Properties predicted by machine learning for possibly hypothetical materials (not calculations).

- CoMgMn3O8 (#8): ML-r2SCAN+U conduction-band effective mass 1.6 mₑ
- BCl2F14PPdS12 (#1): ML-r2SCAN+rVV10 conduction-band effective mass 10 mₑ
- BaSe6Sn2Zn (#15): ML-r2SCAN+rVV10 conduction-band effective mass 0.3 mₑ
- Ra6Nd2Al4O15 (C2): ML-r2SCAN meta-GGA conduction-band effective mass 0.4 mₑ
- AlSe4SrY (#11): ML-r2SCAN meta-GGA conduction-band effective mass 0.6 mₑ
- Br8CeCuRb3 (#4): ML-r2SCAN+U conduction-band effective mass 39 mₑ
- NaO6SiSrTa (#216): ML-r2SCAN meta-GGA conduction-band effective mass 0.9 mₑ
- AgF6IrPd (#1): ML-r2SCAN meta-GGA conduction-band effective mass 8 mₑ
- CNH2 (#156): ML-r2SCAN+rVV10 conduction-band effective mass 1.2 mₑ
- CeK2LaS4 (#10): ML-r2SCAN+rVV10 conduction-band effective mass 3 mₑ
- Br2Ge17H13NO4 (#2): ML-r2SCAN+rVV10 conduction-band effective mass 1.1 mₑ
- C20H14N2O8 (#2): ML-r2SCAN+rVV10 conduction-band effective mass 7 mₑ
- Ca(O2)2 (I4/mcm): ML-r2SCAN+U conduction-band effective mass 5 mₑ
- MgZn2As2 (P-3m1): ML-r2SCAN meta-GGA conduction-band effective mass 0.20 mₑ
- F8GaKSn2 (#2): ML-r2SCAN meta-GGA conduction-band effective mass 0.9 mₑ
- Br9CaCsK4Pt (#111): ML-r2SCAN+rVV10 conduction-band effective mass 1.8 mₑ
- BeGe3N6Zn2 (#33): ML-r2SCAN, without spin-orbit coupling, over all directions conduction-band effective mass 0.25 mₑ
- Na3O3PS (#10): ML-r2SCAN meta-GGA conduction-band effective mass 0.5 mₑ
- Br2CdI (#2): ML-r2SCAN+rVV10 conduction-band effective mass 0.9 mₑ
- S5TiY2 (#62): ML-r2SCAN meta-GGA conduction-band effective mass 1.6 mₑ
- CrMn3NaSe5 (#40): ML-r2SCAN meta-GGA conduction-band effective mass 2.1 mₑ
- MgO4Sr3 (#123): ML-r2SCAN meta-GGA conduction-band effective mass 0.5 mₑ
- Co4Mo3O22P4Se (#2): ML-r2SCAN+U conduction-band effective mass 16 mₑ
- KNaBa2(BO3)2 (C2/m): ML-r2SCAN meta-GGA conduction-band effective mass 0.6 mₑ
- BiIn2Mg2Rb4Sb3 (#2): ML-r2SCAN+rVV10 conduction-band effective mass 0.3 mₑ
- C2H7CuN6O (P21/c): ML-r2SCAN+rVV10 conduction-band effective mass 6 mₑ
- La7O12Sc (#14): ML-r2SCAN+rVV10 conduction-band effective mass 1.1 mₑ
- AsBiMnO5 (#2): ML-r2SCAN+U conduction-band effective mass 1.0 mₑ
- AmBi2N3O9 (#1): ML-r2SCAN meta-GGA conduction-band effective mass 8 mₑ
- strontium hexafluorogermanate (#166): ML-r2SCAN meta-GGA conduction-band effective mass 0.6 mₑ
- manganese(II) molybdate (#82): ML-r2SCAN+U conduction-band effective mass 3 mₑ
- S6H16I4N2Pb (P21/c): ML-r2SCAN+rVV10 conduction-band effective mass 0.4 mₑ